formula, functional, remark, volumetric mass density [g/cm³]
"amorphous titanium barium oxynitride (Ba/(Ti+Ba) = 0.21, N/(N+O) = 0.42)", ML-r2SCAN+rVV10, a learned potential made the glass, 4.49
a-Ag0.45Ge0.19S0.36, ML-r2SCAN+rVV10, a learned potential made the glass, 6.16